According to ML-r²SCAN shifted to the HSE06 gap, CaSc2As2O7 [R32] has an index of refraction at 589 nm for light polarized perpendicular to the c-axis of 1.88.
At the ML-r2SCAN level, a neutral Rh vacancy in RhCoTiGe [#119] shows a change in net magnetic moment per vacancy of -0.020 μB.
According to ML-r2SCAN, ZnZr3Ca2 [#194] has an absorptive part of the interband relative permittivity at 3 eV of 10.4.
According to ML-r²SCAN+rVV10, Ba9CaTh2P6 [Immm] has a DOS at the Fermi level of 0.458 per eV per atom.